# Surrogate-model predictions for known or invented materials (not simulated directly)

BaCa2N2 (I4/mmm) was studied in ML-r²SCAN, where its highest longitudinal-optic mode frequency at the Brillouin zone centre equals 538 cm⁻¹.
Within ML-r²SCAN, Cu3P2O8 (P21/c) is found to have a highest longitudinal-optic mode frequency at the Brillouin zone centre of 1164 cm⁻¹.
Within ML-r²SCAN, La9Lu3MgCd2Te21 (P21) is found to have a highest longitudinal-optic mode frequency at the Brillouin zone centre of 213 cm⁻¹.
Within ML-r²SCAN, CaMn7Ni2S2O24 (P21/c, #14) is found to have a highest longitudinal-optic mode frequency at the Brillouin zone centre of 1083 cm⁻¹.
Within ML-r²SCAN, LiTiBO4 (I-4, #82) is found to have a highest longitudinal-optic mode frequency at the Brillouin zone centre of 1115 cm⁻¹.
Within ML-r2SCAN+U, Ba3Ta2CuO9 (P-3m1, #164) is found to have a highest longitudinal-optic mode frequency at the Brillouin zone centre of 794 cm⁻¹.
GdLuCu2O2S2 (P4mm, #99) was studied in ML-r²SCAN, where its highest longitudinal-optic mode frequency at the Brillouin zone centre equals 597 cm⁻¹.
Th6O11 (Pmm2) was studied in ML-r²SCAN, where its highest longitudinal-optic mode frequency at the Brillouin zone centre equals 619 cm⁻¹.
Within ML-r²SCAN, KNF6 (R-3, #148) is found to have a highest longitudinal-optic mode frequency at the Brillouin zone centre of 1002 cm⁻¹.
Within ML-r2SCAN+rVV10, GeAs2S6 (R3, #146) is found to have a highest longitudinal-optic mode frequency at the Brillouin zone centre of 429 cm⁻¹.
Within ML-r²SCAN, LuNbS4 (I41/a) is found to have a highest longitudinal-optic mode frequency at the Brillouin zone centre of 438 cm⁻¹.
Within ML-r2SCAN+U, GaY2VO6 (R3, #146) is found to have a highest longitudinal-optic mode frequency at the Brillouin zone centre of 671 cm⁻¹.
Y2Mg2Hg6Se8S3 (C2/c, #15) was studied in ML-r²SCAN, where its highest longitudinal-optic mode frequency at the Brillouin zone centre equals 337 cm⁻¹.
Within ML-r2SCAN+U, LaCu3Bi4O12 (Im-3, #204) is found to have a highest longitudinal-optic mode frequency at the Brillouin zone centre of 590 cm⁻¹.
Within ML-r2SCAN+rVV10, Te2As3P3SeS6 (R3m, #160) is found to have a highest longitudinal-optic mode frequency at the Brillouin zone centre of 510 cm⁻¹.
Within ML-r²SCAN, CsNa2BP2 (I4/mmm, #139) is found to have a highest longitudinal-optic mode frequency at the Brillouin zone centre of 1162 cm⁻¹.